# Estimates from a network trained on simulations for real and hypothetical materials

| crystal | space group | case | method | remark | result |
|---|---|---|---|---|---|
| VRu3C | Pm-3m | Ru and V on each other's sites, charge: 0 | ML-r2SCAN | - | close anti-site pair energy 1.42 eV |
| monolayer TiS3 on Nb2CS2 | - | - | ML-r2SCAN+rVV10 | - | unrelaxed separation energy per unit area 0.31 J m⁻² |
| Cu₆NbVTe₈ | P4̄2m, No. 111 | Mo(Nb) center | ML-r2SCAN+rVV10 with HSE06 band edges | further charges may be stable | trap level Et − Ev (0/1−) 1.20 eV |
| cation-ordered rock-salt lithium orthoniobate | - | - | ML-r2SCAN | - | bulk elastic modulus 101 GPa |
| Au(001) on AlN(11−20) (wurtzite structure) | - | - | ML-r2SCAN+rVV10 with HSE06 band edges | - | electron injection barrier 3.32 eV |
| R-3m Ba3As2O8(0001) on Ia-3 Ho2O3(100) | - | - | ML-r2SCAN+rVV10 with HSE06 band edges | 4f levels left out | valence-band offset (Ba₃As₂O₈ minus Ho₂O₃) -0.83 eV |
| SrAu2Ga | P-6 | (20-21) surface | ML-PBEsol | - | workfunction 3.43 eV |
| carbon | P6₃/mmc, No. 194 | single ruthenium impurity atom | ML-r2SCAN+rVV10 | - | solution energy referenced to the solute's elemental chemical potential 5.32 eV |